Estimates, from a fitted model

Columns: ML-estimated C44 [GPa]; ML-estimated volume per atom [Å³ per atom]
SCl6: 3.92 26.9
Ba2Hf: 7.0 44.4
hexagonal Re0.27Rh0.73 (P63/mmc, No. 194): 154 13.77
Sc2YAsO7: 69 12.44
cubic Mn0.08Co0.92 (Fm-3m, No. 225): 129 11.47
Zr0.87Ce0.13O2: 71 11.93
TbTi3Si5Ru9: 123 13.99
Co54Fe23Al23: 126 11.68